Estimates for ideal, clean interfaces

formula; method; remark; result
Pm-3m ZrIr3(111) on Pm-3m SrTiO3(110); ML-r2SCAN+rVV10; this method failed a lab check: work of separation; separation work 1.58 J/m²
Ru(10-10)/InI(010) stack; ML-r2SCAN+rVV10; this method failed a lab check: work of separation; separation work 1.67 J/m²
Fm-3m La(100) on Pm-3m KMgF3(100); ML-r2SCAN+rVV10; this method failed a lab check: work of separation; separation work 0.57 J/m²
TaN(10-10) [P-62m]/ThP(100) stack; ML-r2SCAN+rVV10; -; separation work 2.64 J/m²
bcc W(100)/Mo₃B₂(100) stack; ML-r2SCAN+rVV10; -; separation work 7.16 J/m²
Mo(100)/YZn(111) stack; ML-r2SCAN+rVV10; -; separation work 3.49 J/m²
HfMo₂(100)/BaF₂(111) stack; ML-r2SCAN+rVV10; this method failed a lab check: work of separation; separation work 1.13 J/m²
YH₂(111)/IrO₂(100) stack; ML-r2SCAN+rVV10; -; separation work 4.28 J/m²
Ca(111) on top of corundum-structured Al₂O₃(01−12); ML-r2SCAN+rVV10; this method failed a lab check: a work of adhesion's change between two substrates; ideal work of separation (W_sep) 1.29 J/m²
GdNbO₄(010)/TmOI(001) stack; ML-r2SCAN+rVV10; -; separation work 0.24 J/m²
MoP(10-11)/VB(010) stack; ML-r2SCAN+rVV10; -; separation work 5.02 J/m²
I4122 CdAs2(100) on R3m MoS2(0001); ML-r2SCAN+rVV10; -; separation work 0.41 J/m²
NbB₂(10-11)/cubic CdSe(110) stack; ML-r2SCAN+rVV10; this method failed a lab check: work of separation; separation work 0.93 J/m²
CdAs₂O₆(10-10)/Pb₃O₄(100) stack; ML-r2SCAN+rVV10; -; separation work 0.72 J/m²
NdOBr(001)/BaZrO₃(110) stack; ML-r2SCAN+rVV10; -; separation work 0.47 J/m²
MoO₃(100)/YScO₃(100) stack; ML-r2SCAN+rVV10; -; separation work 0.63 J/m²
AuZn(100)/TbAs(100) stack; ML-r2SCAN+rVV10; -; separation work 1.55 J/m²
Mo(110)/LiPd(10-11) stack; ML-r2SCAN+rVV10; -; separation work 3.16 J/m²
Li₃N(10-10)/AlAs(110) stack; ML-r2SCAN+rVV10; -; separation work 1.53 J/m²
P63/mcm Sc5Si3(0001) on I4/mmm Gd2BiO2(101); ML-r2SCAN+rVV10; -; separation work 2.27 J/m²
Ti₂AlN(0001)/KErTe₂(10-11) stack; ML-r2SCAN+rVV10; this method failed a lab check: work of separation; separation work 1.43 J/m²
TbHg(111)/ZnCN₂(100) stack; ML-r2SCAN+rVV10; this method failed a lab check: work of separation; separation work 2.06 J/m²
Ibam Ba2ZnAs2(010) on P4/nmm BaHI(001); ML-r2SCAN+rVV10; -; separation work 0.32 J/m²
B(11-20)/GeAsSe(001) stack; ML-r2SCAN+rVV10; -; separation work 1.25 J/m²
PbSe(100)/CoSb₃(110) stack; ML-r2SCAN+rVV10; -; separation work 0.81 J/m²
F-43m BeTe(100) on I-4 ZnGa2Se4(100); ML-r2SCAN+rVV10; -; separation work 0.58 J/m²
NdS(100)/Co₂FeSi(100) stack; ML-r2SCAN+rVV10; -; separation work 2.15 J/m²
HoHg(111)/VRh₃(100) stack; ML-r2SCAN+rVV10; -; separation work 3.75 J/m²
fcc Co(111)/PtCoO₂(0001) stack; ML-r2SCAN+rVV10; -; separation work 5.65 J/m²
wurtzite CuI(10-10)/AgScSe₂(10-14) stack; ML-r2SCAN+rVV10; -; separation work 0.31 J/m²
Fe(110) on top of V₂C(110); ML-r2SCAN+rVV10; this method has passed no lab check, and failed one on pairs that react; ideal work of separation (W_sep) 4.71 J/m²
I4/mmm MoSi2(001) on Pnma Sr3GeO(010); ML-r2SCAN+rVV10; this method failed a lab check: work of separation; separation work 1.82 J/m²